Crystal	Symmetry	System	Theory	Barrier height for migration [eV]
CdZn4Te5	R3m	Zn migration by the interstitial mechanism, charge: 2, path: the easiest	ML-r2SCAN on a learned potential's paths	0.59
Rh2FeBi	I4/mmm	Rh vacancy migration, path: the easiest	ML-r2SCAN on a learned potential's paths	1.78
Ba2Sr2NbVRh2S12	Pm	interstitial Ba diffusion, ion charge: 2, path: the easiest	ML-r2SCAN on a learned potential's paths	0.77
ThMn12-type YCo12	-	interstitial Y diffusion, path: the easiest	ML-r2SCAN on a learned potential's paths	1.09
YCo3	P-6m2	Co vacancy migration, path: the easiest	ML-r2SCAN on a learned potential's paths	0.99
RaCaZrTi5O14	P1	interstitial Ra diffusion, ion charge: 2, path: the easiest	ML-r2SCAN on a learned potential's paths	2.06
AlPO4	Pbcn	O migration by the vacancy mechanism, charge: -2, path: the easiest	ML-HSE06 on a learned potential's paths	0.99
Hf4Th3Zr2N12	P63/mmc	interstitial N diffusion, ion charge: 2, path: the easiest	ML-r2SCAN on a learned potential's paths	1.49
Pu2Os3Ru3O16	P4/mmm	O vacancy migration, path: the easiest	ML-r2SCAN on a learned potential's paths	1.48
GaAuO3	Pbcm	Ga migration by the vacancy mechanism, charge: 3, path: the easiest	ML-HSE06 on a learned potential's paths	1.53
PdTe	P-6m2	Te vacancy migration, path: the easiest	ML-r2SCAN on a learned potential's paths	0.78
La5FeTe2Rh2	P42nm	La migration by the interstitial mechanism, path: the easiest	ML-r2SCAN on a learned potential's paths	0.63